Formula & Symmetry & Theory & Formation energy [eV per atom] \\
\hline
Ag4 Ba3 Ca1 Pd3 Pt1 & Cm, #8 & ML-r²SCAN & -0.48 \\